At the ML-r2SCAN+rVV10 shifted to the HSE06 gap level, C₁₀H₈Cl₂HgN₂Se₂ (C2/c) shows a direct absorption onset at α = 1 μm⁻¹ of 3.94 eV.
According to ML-r2SCAN shifted to the HSE06 gap, AlNa₂CsO₃ (P1̄) has a direct absorption onset at α = 1 μm⁻¹ of 5.14 eV.
According to ML-r2SCAN+U shifted to the HSE06 gap, MoSc₂SrO₆ (P1) has a direct absorption onset at α = 1 μm⁻¹ of 2.19 eV.
At the ML-r2SCAN+rVV10 shifted to the HSE06 gap level, UAgRbSe₃ (Cmcm) shows a direct absorption onset at α = 1 μm⁻¹ of 2.32 eV.
At the ML-r2SCAN+rVV10 shifted to the HSE06 gap level, GaInZnOSe₃ (P1) shows a direct absorption onset at α = 1 μm⁻¹ of 2.12 eV.
At the ML-r2SCAN shifted to the HSE06 gap level, RbTl₂IF₆ (I4/mmm) shows a direct absorption onset at α = 1 μm⁻¹ of 3.84 eV.
At the ML-r2SCAN shifted to the HSE06 gap level, BeCdS₂ (I4̄2d) shows a direct absorption onset at α = 1 μm⁻¹ of 3.68 eV.
At the ML-r2SCAN shifted to the HSE06 gap level, ScLiCs₂F₆ (Fm3̄m) shows a direct absorption onset at α = 1 μm⁻¹ of 9.20 eV.
According to ML-r2SCAN+U shifted to the HSE06 gap, Ni₂Mn₃O₈ (Pmn2₁) has a direct absorption onset at α = 1 μm⁻¹ of 2.97 eV.
According to ML-r2SCAN+U shifted to the HSE06 gap, Al₃VO₈H₃ (P2₁/m) has a direct absorption onset at α = 1 μm⁻¹ of 4.28 eV.
At the ML-r2SCAN+U shifted to the HSE06 gap level, VFe₂CaO₆ (C2/c) shows a direct absorption onset at α = 1 μm⁻¹ of 2.32 eV.
According to ML-r2SCAN+rVV10 shifted to the HSE06 gap, C10H11ClN2O2As (P-1) has a direct absorption onset at α = 1 μm⁻¹ of 3.61 eV.
According to ML-r2SCAN+rVV10 shifted to the HSE06 gap, BaLaI5 (C2/c) has a direct absorption onset at α = 1 μm⁻¹ of 3.48 eV.
At the ML-r2SCAN+rVV10 shifted to the HSE06 gap level, Hg3GeSe2F6 (P-3m1) shows a direct absorption onset at α = 1 μm⁻¹ of 4.27 eV.
At the ML-r2SCAN shifted to the HSE06 gap level, Sr₂Bi₂O₃S₂ (I4/mmm) shows a direct absorption onset at α = 1 μm⁻¹ of 2.11 eV.
According to ML-r2SCAN+U shifted to the HSE06 gap, MoLu₃O₆ (R3̄) has a direct absorption onset at α = 1 μm⁻¹ of 3.62 eV.
According to ML-r2SCAN shifted to the HSE06 gap, ordered TmMo₀.₅W₀.₅Se₂O₂F (P6₃/mmc) has a direct absorption onset at α = 1 μm⁻¹ of 1.90 eV.
At the ML-r2SCAN+U shifted to the HSE06 gap level, RbMnCO₃F (P6̄c2) shows a direct absorption onset at α = 1 μm⁻¹ of 6.07 eV.
At the ML-r2SCAN shifted to the HSE06 gap level, Al₂Li₂O₂TeSe (P4mm) shows a direct absorption onset at α = 1 μm⁻¹ of 3.62 eV.
At the ML-r2SCAN shifted to the HSE06 gap level, CsGeCuF6 (P312) shows a direct absorption onset at α = 1 μm⁻¹ of 3.58 eV.
According to ML-r2SCAN+U+rVV10 shifted to the HSE06 gap, CrCsGeCl₆ (P312) has a direct absorption onset at α = 1 μm⁻¹ of 3.15 eV.
According to ML-r2SCAN+U shifted to the HSE06 gap, MoMg₂CaO₆ (P1) has a direct absorption onset at α = 1 μm⁻¹ of 3.97 eV.
At the ML-r2SCAN+U+rVV10 shifted to the HSE06 gap level, C₃H₁₁MnFO₈P₂ (P1̄) shows a direct absorption onset at α = 1 μm⁻¹ of 6.67 eV.
According to ML-r2SCAN shifted to the HSE06 gap, LiCr3Se5 (Cm) has a direct absorption onset at α = 1 μm⁻¹ of 1.56 eV.